ML estimates for known or invented materials (not calculations)

When tetragonal Hf2Si(001)/tetragonal CuGaS2(110) is calculated with ML-r2SCAN+rVV10 with HSE06 band edges (remark: this method failed a lab check), the φBn is 0.82 eV.

When hexagonal Cr2AlC(0001)/trigonal MgI2(0001) is calculated with ML-r2SCAN+rVV10 with HSE06 band edges (remark: this method failed a lab check), the φBn is 0.81 eV.

We ran ML-r2SCAN+rVV10 with HSE06 band edges on trigonal Sb2Te(0001)/cubic Si(100), coincidence cell 3 (remark: this method failed a lab check) and found that its φBn is 0.48 eV.

When cubic ScAl3(110)/monoclinic SrSiO3(11-1) is calculated with ML-r2SCAN+rVV10 with HSE06 band edges (remark: this method failed a lab check), the φBn is 1.16 eV.

We ran ML-r2SCAN+rVV10 with HSE06 band edges on α-Ta(110)/hexagonal WS2(0001) (remark: this method failed a lab check) and found that its φBn is 0.70 eV.

We ran ML-r2SCAN+rVV10 with HSE06 band edges on α-Al(100)/perovskite KTaO3(100) (remark: this method failed a lab check) and found that its φBn is -0.15 eV.

We ran ML-r2SCAN+rVV10 with HSE06 band edges on cubic RhSi(110)/trigonal Si3N4(10-10) (remark: this method failed a lab check) and found that its φBn is 4.10 eV.

When cubic Ir(100)/kesterite Cu2ZnGeTe4(001) is calculated with ML-r2SCAN+rVV10 with HSE06 band edges (remark: this method failed a lab check), the φBn is 0.19 eV.

We ran ML-r2SCAN+rVV10 with HSE06 band edges on cubic ScSb(100)/spinel MgSc2S4(100) (remark: this method failed a lab check) and found that its φBn is 0.28 eV.

When D88 Ti5Si3(10-10)/orthorhombic KNbO3(010) is calculated with ML-r2SCAN+rVV10 with HSE06 band edges (remark: this method failed a lab check), the φBn is -0.17 eV.

When P6/mmm YSi2(10-10) on Fm-3m CaO(100) is calculated with ML-r2SCAN+rVV10 with HSE06 band edges (remark: this method failed a lab check), the φBn is 1.82 eV.

When Fm-3m Pt(110) on R-3m LiSmO2(0001) is calculated with ML-r2SCAN+rVV10 with HSE06 band edges (remark: this method failed a lab check; 4f levels left out), the φBn is 3.02 eV.

When marcasite-type NiSb2(101)/anti-bixbyite Mg3P2(100) is calculated with ML-r2SCAN+rVV10 with HSE06 band edges (remark: this method failed a lab check), the φBn is 0.80 eV.

When WC-type ZrTe(11-20)/tetragonal HfO2(001) is calculated with ML-r2SCAN+rVV10 with HSE06 band edges (remark: this method failed a lab check), the φBn is 1.30 eV.

We ran ML-r2SCAN+rVV10 with HSE06 band edges on P63/mmc Co(0001) on I4/mmm Ba2ZrO4(001) (remark: this method failed a lab check) and found that its φBn is 1.34 eV.

When cubic VH2(111)/orthorhombic InGaN2(010) [wurtzite (10-10)] is calculated with ML-r2SCAN+rVV10 with HSE06 band edges (remark: this method failed a lab check), the φBn is -0.04 eV.